Predictions of a model fitted to DFT for real and hypothetical materials (not first-principles results):

We ran ML-DFT (r2SCAN) on Fe4AlSi3 (No. 11) (remark: without LO-TO splitting) and found that its highest Γ-point phonon frequency is 480 cm-1.